Estimates only: a machine-learned model predicted what each named method would give, and no value below is a calculation or measurement. Some random noise has been added.

Property: binding energy (positive if they attract) (between neutral defects); system: the zinc–antimony complex (Zn_In–Sb_O) in bixbyite In2O3; ML-DFT-HSE06 value: 2.5 eV.
If ML-DFT-r2SCAN is used for the CuPd(110)/Sr-ended SrVO3(001) boundary decorated with S at a dose of 5.5e14 cm^-2 (remark: not checked against measurements), the resulting relaxed separation work (lower of the values for leaving the impurity on the film or on the substrate) is 1.0 J/m^2.
The Eb (> 0 is attractive) for neutral pair from neutral constituents for the bismuth–tungsten complex (Bi_Ge–W_Ge) in diamond-cubic germanium (#227), according to ML-DFT-HSE06, is 1.03 eV.
For Ti(0001) on HfC(001) with 3.7e14 B atoms per square centimetre between them (remark: not checked against measurements), the ML-DFT-r2SCAN impurity-modified work of separation is 3.2 J/m^2.
For reference, the ML-DFT-r2SCAN interfacial dopant segregation energy for an extra Ag atom between lattice sites located at the Si(100)/YGe boundary (remark: an idealized interface) is -1.8 eV.
Going by ML-DFT-HSE06, the binding energy (positive if they attract) (between neutral defects) for a defect pair of gallium at a substitutional site and sulfur at an interstitial site in Si-I should be 0.42 eV.
Applied to the Sn–Mn complex (Sn_Si–Mn_i) in zinc-blende SiGe (F-43m, compositionally ordered alloy), ML-DFT-HSE06 gives the binding energy E_b (isolated defects minus complex) for neutral pair from neutral constituents as 0.07 eV.
Here the work of adhesion (energy per area to part the interface into relaxed surfaces, leaving the impurity where the energy is lower) for RuSi(110) coated with Pb(001), with B impurities at 4.9e14 cm⁻² at the boundary (remark: this method has passed no lab check, and failed one on pairs that react) is given by ML-r2SCAN+rVV10 as about 1.5 J/m^2.
If you need the binding energy of the complex (positive means attraction) for neutral defects for H replacing As adjacent to O replacing As (H_As–O_As) in GaAs, ML-DFT-HSE06 gives 1.3 eV.
In ML-DFT-HSE06, the E<sub>bind</sub> (energy cost of separating the pair) for neutral pair from neutral constituents associated with N on Si's site next to interstitial Ag in zinc-blende SiGe (F-43m, an ordered alloy) is about 1.1 eV.
Entry for substitutional Ga in the interfacial region of TaB2/Si(110) (remark: an idealized interface): ML-DFT-r2SCAN segregation energy = -0.9 eV.
In ML-DFT-HSE06, the stepwise interstitial binding energy associated with the vacancy-dopant cluster SeV in diamond cubic Si (Fd-3m, No. 227) with an extra S atom between lattice sites attached (remark: all defects neutral) is 5.1 eV.
If ML-DFT-HSE06 is used for the Ni adatom next to Pd at a site normally held by Mo in MoS2 monolayer, the resulting defect binding energy (pair and separate parts all uncharged, positive means bound) is about 2.7 eV.
If ML-DFT-HSE06 is used for a defect pair of interstitial chlorine and interstitial iron (Cl_i–Fe_i) in cubic BAs, the resulting binding energy (neutral defects, positive = bound) is about 0.69 eV.
